Machine-learning estimates for possibly hypothetical materials (not simulated directly)

Task: estimate the ML-r2SCAN+rVV10 with HSE06 band edges result for cubic LaZn(100) on top of cubic BP(110) (remark: this method failed a lab check).
Answer: electron barrier 1.22 eV

Task: estimate the ML-r2SCAN result for AlGaN₂(0001) covered by La₂Ni₃.
Answer: interface energy 0.30 J/m²